- Rb2CdH4 [Pnma]: ML-HSE predicted VBM–CBM gap 4.81 eV
- Nb4I3Br16F [Pm]: ML-HSE predicted VBM–CBM gap 1.80 eV
- Na8(O2)(OH)6 [P-1]: ML-HSE predicted VBM–CBM gap 4.30 eV
- Li4LaCu2Te3S2 [P2/m]: ML-HSE predicted VBM–CBM gap 0.00 eV
- In2Po3 [P63mc]: ML-HSE predicted VBM–CBM gap 0.12 eV
- NaSnPS [Pca2_1]: ML-HSE predicted VBM–CBM gap 2.38 eV
- anti-K2NiF4-type Ba4Bi2O: ML-HSE predicted VBM–CBM gap 0.99 eV
- BaAg2O2 [P-3m1]: ML-HSE predicted VBM–CBM gap 1.73 eV
- Ba2Ti3O8 [Pmmn]: ML-evGW0 predicted VBM–CBM gap 4.64 eV
- MnSb2O6 [I4_1/amd]: ML-HSE predicted VBM–CBM gap 1.53 eV
- Cs2ZrAg2Te4 [C222]: ML-HSE predicted VBM–CBM gap 2.05 eV
- Hg7Si32TaSe24 [P1]: ML-HSE predicted VBM–CBM gap 0.67 eV
- Fr2TcCl6 [Fm-3m]: an ML model of an optimally tuned hybrid with spin-orbit coupling predicted VBM–CBM gap 4.57 eV
- SmGaSe2S [P21/c]: ML-HSE (remark: 4f levels left out) predicted VBM–CBM gap 2.31 eV
- RbTmZrS4 [P-1]: ML-HSE (remark: 4f levels left out) predicted VBM–CBM gap 2.65 eV
- NaBaPoBr [P4/nmm]: ML-G0W0 with spin-orbit coupling predicted VBM–CBM gap 3.01 eV
- HgZn2In4Se9 [C2]: ML-HSE predicted VBM–CBM gap 1.56 eV
- La2Bi2Ti3O12 [Pc]: ML-HSE predicted VBM–CBM gap 3.84 eV
- C28H14I2Br4 [P-1]: ML-HSE predicted VBM–CBM gap 3.02 eV
- Rb3GaSnS4 [P-43n]: ML-HSE predicted VBM–CBM gap 3.35 eV
- Y2CuGaO6 [R3]: ML-HSE predicted VBM–CBM gap 2.53 eV
- KMnW2O8 [P-1]: ML-HSE predicted VBM–CBM gap 3.12 eV
- Cs2Sr3GaReN6 [P1]: ML-HSE predicted VBM–CBM gap 2.64 eV
- ZnTcCl6 [C2/m]: ML-HSE predicted VBM–CBM gap 2.90 eV
- K11Mg6Cd2Bi2Sb7 [P-1]: ML-GW (G0W0 from r²SCAN) predicted VBM–CBM gap 1.66 eV
- Li6H4I3Br3 [P1]: ML-HSE predicted VBM–CBM gap 5.58 eV
- Tl2MnTi2O6 [C2/m]: ML-HSE predicted VBM–CBM gap 2.20 eV
- Tb3TeO6 [Ia-3]: ML-HSE (remark: 4f levels left out) predicted VBM–CBM gap 0.83 eV
- LiNbMoSi6 [R3m]: ML-HSE predicted VBM–CBM gap 0.00 eV
- Ba5SrTe2O12 [P-1]: ML-HSE predicted VBM–CBM gap 5.12 eV
- La3Zn8In3 [Immm]: ML-HSE predicted VBM–CBM gap 0.00 eV
- Mn2VS3 [R-3c]: ML-HSE predicted VBM–CBM gap 2.45 eV